Task: estimate the ML-r2SCAN with HSE06 band edges result for the point defect Mn(Ca) in Ca2SiO4 (calcium orthosilicate) (P21/c, #14) (in the growth that favours it most) (remark: further charges may be stable).
Answer: ΔE_f(q = 0) with the Fermi energy at the VBM 0.7 eV

Task: estimate the ML-r²SCAN result for BiPd4Tc (P2/m, #10).
Answer: Debye temperature T_D 229 K